Rough figures, taken from calculations and perturbed at random

According to approximate HSE06, a vacancy on the O sublattice in the first coordination shell of substitutional F on the O site in α-quartz SiO2 (remark: F_O–v_O(+3) may not be converged) has a (+3/+1) level measured from the valence band maximum of 1.98 eV.

At the approximate HSE06 level, Mg on Al's site next to a vacancy of Al in sapphire (Al2O3) (remark: Mg_Al–v_Al can rearrange into a lower defect; v_Al can rearrange into a lower defect) shows a binding energy (attraction positive) for Mg_Al(-1) + v_Al(-2) → Mg_Al–v_Al(-3) of -0.36 eV.